trigonal La6FeTe2S14 (P3, No. 143) by ML-DFT-r2SCAN => vibrational free energy (100 K) 26.7 meV/atom